# A fitted model's guesses (not calculations)

At the ML-r2SCAN level, neutral V_N in CrHf4N5 (R-3m, rhombohedral) (N-rich) shows a ΔEf of 2.74 eV.
According to ML-r2SCAN, layered hexagonal MgMoN2 has an ε∞ (r2SCAN) of 11.4.
According to ML-r2SCAN, amorphous Y44Al31La19Si6 oxide (remark: a learned potential made the glass) has a per-atom formation energy of -3.47 eV atom⁻¹.
At the ML-r2SCAN level, Ca2ZnBP6Pd51 (P-4m2, tetragonal) shows a Drude plasma frequency of 2.84 eV.
At the ML-r2SCAN level, a V3Ir contact on AlP (001) shows an interface energy E_int of 1.29 J m-2.
At the ML-r2SCAN level, SrAgBi2 (P4/nmm, tetragonal) shows a ΔEf of -0.50 eV atom⁻¹.
According to an ML model of a learned potential, glassy Ge42As13S45 (at.%) has a dens. of 3.64 g/cm3.
At the ML-r²SCAN+rVV10 level, neutral V_Hg in Cs4HgP2S8 (P-1, triclinic) (Hg-rich) shows a ΔEf of 1.84 eV.
According to ML-HSE06, Nb3SCl7 (P3m1) has a high-frequency dielectric constant ε∞ of 5.28.
According to ML-r2SCAN, Th4CdGa3 (Imm2, orthorhombic) has a bulk modulus of 77 GPa.
At the ML-r²SCAN+rVV10 with HSE06 band edges level, AlInN2 (100) [Pmc2_1] [wurtzite (11-20)] contacted by MnPd (101) [P4/mmm] (remark: this method failed a lab check) shows an n-type Schottky barrier height of 0.77 eV.
According to ML-r²SCAN+rVV10 with HSE06 band edges, Sb2Te3 monolayer supported on W (100) (remark: this method failed a lab check) has an n-type Schottky barrier height of -0.09 eV.
According to ML-HSE06, Ge vacancy in Ge2Si (P42/ncm) (remark: further charges may be stable) has a (+/0) donor level above the valence band of 0.09 eV.
According to ML-r2SCAN, AgBiS (P2/m) has a predicted E_gap of 0.00 eV.
According to ML-r2SCAN, Ni3Mo8 (C2/m, monoclinic) has a bulk modulus of 266 GPa.
At the ML-r²SCAN+rVV10 level, Zr3AlN (001) [Cmcm] deposited on C (100) [Fd-3m] (remark: this method failed a lab check) shows a work of separation of 4.43 J m-2.
According to ML-r²SCAN+rVV10, Ge2Se5 (I4_1/acd, tetragonal) has a predicted E_gap of 1.53 eV.
At the ML-r2SCAN level, Sr2B6O11 (P2_1/c, monoclinic) shows a directionally averaged lattice thermal conductivity κl at room temperature for a monoisotopic composition (Peierls–Boltzmann equation, r2SCAN) of 3.4 W m⁻¹ K⁻¹.
According to ML-r²SCAN and HSE06, ZnTlF6 (P-1, triclinic) has an εs of 8.3.
According to ML-r²SCAN with HSE06's shift, glassy Bi7Sb55Te38 (at.%) (remark: a learned potential made the glass; this method failed a lab check) has a predicted Tauc bandgap Eg of 0.38 eV.
At the ML-r²SCAN with HSE06 band edges level, NiP3 on c-BN(001) (remark: this method failed a lab check) shows an n-type Schottky barrier height of 3.07 eV.
At the ML-r2SCAN level, LiAlO2 (Ia-3d) (remark: without LO-TO splitting) shows a highest optical phonon frequency at Γ of 894 cm-1.
At the ML-r²SCAN+rVV10 with HSE06 band edges level, Cu3Au (111) deposited on Hf-terminated SrHfO3 (101) shows an n-type Schottky barrier height of 2.77 eV.
At the ML-HSE06 level, Ba2La3Br3O14 (P-3m1) shows a high-frequency dielectric constant ε∞ of 3.54.
At the ML-HSE06 level, Li16As2ON8 (R-3, rhombohedral) shows a high-frequency dielectric constant ε∞ of 3.87.
According to ML-r2SCAN, FrH5P2O6 (C2/c, monoclinic) has an electron band mass of 1.09 m_e.
According to ML-r2SCAN, a (100) slab of Ga2TaO5 (Pca2_1, orthorhombic) has an E_surf of 0.75 J m-2.
According to ML-HSE06, a (112) slab of ZnAl2GeAs4 (I-42m, tetragonal) (from the bulk band edges) has an ionization energy of 5.52 eV.
At the ML-r²SCAN+U and PBEsol+U level, MnSi3O6 (Cmmm, orthorhombic) shows an εs of 8.2.
According to ML-r²SCAN+rVV10, amorphous S61Zn18Si13Ti8 oxide (remark: a learned potential made the glass) has a dens. of 3.11 g/cm3.
At the ML-r2SCAN level, NiBiAs (Pmn2_1, orthorhombic) shows a predicted E_gap of 0.00 eV.
At the ML-r2SCAN level, ZnAl4As4S (R3m) shows an εs of 10.3.